ML-PBEsol gives CuZr₄Ge [I422, no. 97] a ρ(300 K) of 88 μΩ-cm. ML-r²SCAN with hybrid band edges predicts that amorphous Si0.8Pr0.2O1.9 on GaN (remark: a learned potential made the glass; this method failed a lab check; 4f levels left out) has a CBO (insulator relative to the semiconductor) of 3.47 eV. ML-r²SCAN+rVV10 gives the (101) surface of SnWO4 [I41/amd] a surface energy of 0.24 J m-2. ML-r²SCAN with HSE06 band edges gives interstitial Sb in SrAgSb [P63/mmc] (in the growth that favours it most) (remark: further charges may be stable) a midgap formation energy of 1.45 eV. ML-r²SCAN+rVV10 predicts that Sm₁₀Sb₃Te₃ [P6̄2m, no. 189] has a bulk modulus B_0 of 68 GPa. ML-r²SCAN+rVV10, without spin-orbit coupling, over all directions predicts that BiKSe₂ [C2/c, no. 15] has a m_e* of 0.37 m_e. ML-r2SCAN predicts that amorphous Al₀.₆₉La₀.₁₈Ti₀.₁₃O₁.₅₆₅ (remark: a learned potential made the glass) has a static relative permittivity ε_r of 13.5. ML-r²SCAN+rVV10 predicts that amorphous Ga39As16Se45 (remark: a learned potential made the glass) has a density of 4.85 g/cm^3. ML-r²SCAN+rVV10 predicts that the SrPd₅(0001)/Cd₂GeAs₄(100) interface (remark: this method failed a lab check) has a work of separation of 2.52 J m-2. ML-r2SCAN predicts that the (310) facet of Pt₂Ti₃ [P4/mbm, no. 127] has a work function Φ of 4.05 eV. ML-r²SCAN with HSE06 band edges gives La replacing Ba in Ga₄BaO₇ [Pmn2₁, no. 31] (in the growth environment that most promotes this defect) (remark: further charges may be stable) a midgap formation energy of -0.59 eV. ML-r2SCAN gives GaNaCl₂F₂ [Cmcm, no. 63] a m_e* of 0.54 m_e. ML-HSE06 + SOC gives Al0.4375Ga0.5625As0.75P0.25/GaAs0.9375P0.0625 on GaAs0.5625P0.4375(001) (remark: this method failed a lab check) a conduction-band edge of the second layer above that of the first layer of -0.08 eV. ML-r²SCAN+rVV10 predicts that Re₃Ge₃H₂Se₄S₄ [Cmcm, no. 63] has a bulk modulus B_0 of 40.4 GPa. ML-r²SCAN with HSE06 band edges predicts that LaTe on a CdTe(001) substrate (remark: this method failed a lab check) has an n-type barrier height of 0.12 eV. ML-r²SCAN+rVV10 gives monolayer InSe on Sc(0001) an unrelaxed W_sep of 5.61 J m-2.